Surrogate-model predictions

compound & method & remark & work of separation [J/m²] \\
\hline
LaGaO$_3$(100) (orthorhombic perovskite type) with a Li(110) overlayer & surrogate r2SCAN+rVV10 & this method failed a lab check: a work of adhesion's change between two substrates & 1.89 \\
Mo$_3$B$_2$(100)/TaIrTe$_4$(001) & surrogate r2SCAN+rVV10 & - & 1.78 \\
Fd-3m Ge(100) on Im-3 IrP3(100) & surrogate r2SCAN+rVV10 & - & 1.58 \\
Pnma Ru2Si(001) on Cmcm CaSO4(010) & surrogate r2SCAN+rVV10 & this method failed a lab check: work of separation & 0.35 \\
cubic La(111)/Pa(101) & surrogate r2SCAN+rVV10 & - & 2.49 \\
Th(111)/Cu$_3$Ge(100) & surrogate r2SCAN+rVV10 & - & 2.73 \\
Imm2 Cu2GeTe3(010) on I-42d MgGeP2(100) & surrogate r2SCAN+rVV10 & this method failed a lab check: work of separation & 0.78 \\
Ti$_3$SiC$_2$(0001)/CaMg$_2$Sb$_2$(0001) & surrogate r2SCAN+rVV10 & this method failed a lab check: work of separation & 2.21 \\
ZrC(100)/BiOF(001) & surrogate r2SCAN+rVV10 & this method failed a lab check: work of separation & 0.89 \\
MnPt(001)/Ni$_3$N(0001) & surrogate r2SCAN+rVV10 & - & 4.31 \\
RuAl(111)/WC(10$\bar{1}$0) & surrogate r2SCAN+rVV10 & - & 4.86 \\
ZrW$_2$(100)/LaNi$_2$(110) & surrogate r2SCAN+rVV10 & - & 3.83 \\